# Surrogate-model predictions for real and hypothetical materials (not simulated directly)

With ML-r²SCAN, we obtain for the (0 0 1) facet of VNiZn₂ intermetallic [P4mm] a fluorine adsorption energy calculated with the r²SCAN functional of -1.2 eV.
Calculations on the (112̄0) facet of Ru₃IrInAl₃ intermetallic [R3̄m] with ML-RPBE yield an energy of hydrogen adsorption with the revised Perdew–Burke–Ernzerhof (RPBE) functional of -0.5 eV.
Calculations on the (1 1 2) facet of scandium nickel tungsten oxide (ScNi₆WO₁₀) [Imma] with ML-RPBE yield an energy of chlorine adsorption with the revised Perdew–Burke–Ernzerhof (RPBE) functional of -1.5 eV.
With an ML model of the study of adsorption in HSE06+D4 (starting from r²SCAN's structures), we obtain for the (0 0 1) facet of Mo₄Nb₃Pt intermetallic [P4/mmm] an energy of adsorption of CO from the D4-corrected HSE06 hybrid functional of -2.6 eV.
Calculations on the (1 0 3) facet of magnesium beryllium silicide (MgBeSi₂) [P4₂/nmc] with ML-RPBE yield an energy of carbon adsorption with the revised Perdew–Burke–Ernzerhof (RPBE) functional of 2.6 eV.
Calculations on the (101̄1) facet of ruthenium gold phosphide (RuAu₃P₃) [P3̄1m] with ML-RPBE yield an energy of oxygen adsorption with the revised Perdew–Burke–Ernzerhof (RPBE) functional of 0.7 eV.
Calculations on the (101) surface of LaPt2GaGe [P4/nmm] with ML-RPBE yield a CH₃ adsorption energy (RPBE) of 0.7 eV.
Calculations on the (101) surface of MgFeCo6 [P4/mmm] with ML-r²SCAN yield a ΔE_ads(N₂) at the r²SCAN level of -1.0 eV.
Calculations on the (5 2 0) facet of rhodium bismuth phosphide (RhBiP) [P2₁3] with ML-r²SCAN yield a hydrogen adsorption energy calculated with the r²SCAN functional of -0.3 eV.
With ML-r²SCAN, we obtain for the (0001) facet of chromium titanium selenide (CrTiSe₂) [P3̄m1] a hydrogen adsorption energy calculated with the r²SCAN functional of -0.4 eV.
Calculations on the (111) surface of PtCuZn2 [Fm-3m] with ML-RPBE yield a CH₃ adsorption energy (RPBE) of 1.0 eV.
With ML-r²SCAN, we obtain for the (1 1 0) facet of Sc₂Ni intermetallic [Fd3̄m] an oxygen adsorption energy calculated with the r²SCAN functional of -3.8 eV.
Calculations on the (001) surface of LiRh3Y6 [I41/amd] with ML-RPBE yield an energy of hydrogen adsorption with the revised Perdew–Burke–Ernzerhof (RPBE) functional of -0.7 eV.
Calculations on the (111) surface of Y3FeIO10 [C2/m] with an ML model of the study of adsorption in HSE06+D4 (starting from r²SCAN's structures) yield an energy change on sulfur adsorption using the HSE06 hybrid functional with Grimme's D4 dispersion of -0.1 eV.
Calculations on the (10-12) surface of MgHf [P-3m1] with ML-BEEF-vdW, on RPBE's structures yield an energy of adsorption E_ad of oxygen at the BEEF-vdW level of -3.0 eV.
Calculations on the (0001) facet of CoRh₃ intermetallic [P6₃/mmc] with ML-RPBE yield an energy of oxygen adsorption with the revised Perdew–Burke–Ernzerhof (RPBE) functional of 0.3 eV.
With an ML model of the study of adsorption in HSE06+D4 (starting from r²SCAN's structures), we obtain for the (1 0 0) facet of copper tin iridium oxide (Cu₉SnIrO₁₃) [I422] an energy change on oxygen adsorption using the HSE06 hybrid functional with Grimme's D4 dispersion of 2.4 eV.
Calculations on the (0 1 0) facet of barium indium gallium germanide (BaIn₂GaGe) [Imm2] with ML-RPBE yield an energy of oxygen adsorption with the revised Perdew–Burke–Ernzerhof (RPBE) functional of -0.3 eV.
Calculations on the (2 0 1) facet of Pr₆YGa intermetallic [P4/mmm] with an ML model of the study of adsorption in HSE06+D4 (starting from r²SCAN's structures) yield an energy change on hydrogen adsorption using the HSE06 hybrid functional with Grimme's D4 dispersion of -1.1 eV.
Calculations on the (101̄2) facet of Ba₉Ce₆Pb₂₅ intermetallic [P3m1] with ML-BEEF-vdW, on RPBE's structures yield an energy of adsorption E_ad of oxygen at the BEEF-vdW level of -1.8 eV.
With an ML model of the study of adsorption in HSE06+D4 (starting from r²SCAN's structures), we obtain for the (110) surface of CrN2Se2 [C2/m] an energy change on oxygen adsorption using the HSE06 hybrid functional with Grimme's D4 dispersion of 1.5 eV.
With ML-r²SCAN, we obtain for the (101̄0) facet of cobalt iron antimonide (CoFeSb₂) [P3̄m1] an oxygen adsorption energy calculated with the r²SCAN functional of 0.5 eV.
With ML-RPBE, we obtain for the (0 1 0) facet of OsNi intermetallic [Pnma] an energy of hydrogen adsorption with the revised Perdew–Burke–Ernzerhof (RPBE) functional of -0.5 eV.
Calculations on the (110) surface of Ti2NiPt [Fm-3m] with ML-r²SCAN yield a nitrogen adsorption energy calculated with the r²SCAN functional of -2.6 eV.
Calculations on the (112) surface of ErPdAl [Pnma] with an ML model of the study of adsorption in HSE06+D4 (starting from r²SCAN's structures) yield an energy change on nitrogen adsorption using the HSE06 hybrid functional with Grimme's D4 dispersion of -1.7 eV.
Calculations on the B7 C3 Fe32 La6(0 0 1) surface [Pmc2₁] with ML-RPBE yield an energy of oxygen adsorption with the revised Perdew–Burke–Ernzerhof (RPBE) functional of -2.0 eV.
Calculations on the Au3 Ir1 Ru3 Sc1 Sn8(1 1̄ 0) surface [P1̄] with an ML model of the study of adsorption in HSE06+D4 (starting from r²SCAN's structures) yield an energy of adsorption of CO from the D4-corrected HSE06 hybrid functional of -2.2 eV.
With an ML model of the study of adsorption in HSE06+D4 (starting from r²SCAN's structures), we obtain for the (1 1 0) facet of potassium cerium gadolinium oxide (KCeGdO₄) [I4̄] an energy change on hydrogen adsorption using the HSE06 hybrid functional with Grimme's D4 dispersion of -1.0 eV.
Calculations on the (10-10) surface of Sc5Ga4Pt6Rh2 [P63mc] with an ML model of the study of adsorption in HSE06+D4 (starting from r²SCAN's structures) yield an energy change on hydrogen adsorption using the HSE06 hybrid functional with Grimme's D4 dispersion of -0.9 eV.
With an ML model of the study of adsorption in HSE06 (starting from r²SCAN's structures), we obtain for the (001) surface of ZrAl4Sn3Pd3 [P4/mmm] a HSE06 adsorption energy of HCOO of -0.7 eV.
Calculations on the (0 0 1) facet of francium rhodium fluoride (Fr₂RhF₅) [Pnma] with ML-r²SCAN yield a ΔE_ads(NH₃) at the r²SCAN level of -0.9 eV.
With ML-r²SCAN, we obtain for the (2 1 2) facet of In₅Ga₂ intermetallic [P1̄] a sulfur adsorption energy calculated with the r²SCAN functional of -0.7 eV.